Within ML-r²SCAN+rVV10, monoclinic Tl3YSc2Te6 [#12] is found to have a cohesive energy of 4.04 eV/atom.
Within ML-r2SCAN, AgBiOSe [Pbcm] is found to have a cohesive energy of 3.27 eV/atom.
tetragonal BaNi6Ga [#123] was studied in ML-r2SCAN, where its cohesive energy equals 4.10 eV/atom.
triclinic LiCa3In8Cu4Te16 [#2] was studied in ML-r²SCAN+rVV10, where its cohesive energy equals 3.32 eV/atom.